Ir2P(110)/SrN6(011) junction
functional: ML-r2SCAN+rVV10
remark: this method failed a lab check
work of separation per unit area: 0.89 J/m2

monoclinic NpMg2O5 (space group #15)
functional: ML-r²SCAN
electron effective mass m*: 5.9 m₀

monoclinic WCu3Ba6Br3N2O13 (space group #14)
functional: ML-r2SCAN+rVV10
K0: 57 GPa

orthorhombic tellurium(IV) oxide (space group #43), nitrogen at an interstitial site, in the growth environment that most promotes this defect
functional: ML-r2SCAN with HSE06 band edges
remark: further charges may be stable
formation energy with the Fermi level at midgap: 4.27 eV

trigonal AgNiSb2 (space group #164)
functional: ML-r2SCAN, quasi-harmonic to first order
direction-averaged linear expansion coefficient αL(300 K) computed with the r2SCAN functional: 15.6 ×10⁻⁶ K⁻¹

rhombohedral ZnIn3Sm4 (space group #166), (01-15) slab
functional: ML-r²SCAN
work function Φ: 3.38 eV

monoclinic Ga4GeO8 (space group #12), tin incorporated on the gallium sublattice
functional: ML-r2SCAN with HSE06 band edges
remark: further charges may be stable
(0/−) charge transition level above the VBM: 4.11 eV

Fm-3m Pd(100) on Ama2 Sr2SnS4(010)
functional: ML-r2SCAN+rVV10 with HSE06 band edges
remark: this method failed a lab check
electron barrier height: 1.40 eV